ML estimates for possibly hypothetical materials.

an ML model of the study of adsorption in HSE06+D4 (starting from r2SCAN's structures) predicts that a (0 1 0) slab of monoclinic Ni2Si3O8 (C2/m) has an adsorption energy of hydrogen from HSE06 with the D4 dispersion correction of 0.09 eV.
an ML model of the study of adsorption in HSE06+D4 (starting from r2SCAN's structures) predicts that a (01-15) slab of rhombohedral ZrTi3C4 (R-3m) has an adsorption energy of hydrogen from HSE06 with the D4 dispersion correction of -1.00 eV.
ML-RPBE gives a (0 0 1) slab of tetragonal Zr3Sc4 (I4/mmm) a DFT-RPBE adsorption energy E_ads of Cl of -2.75 eV.
ML-RPBE gives a (1 0 0) slab of orthorhombic SrOGa (Amm2) a DFT-RPBE adsorption energy E_ads of O of -0.80 eV.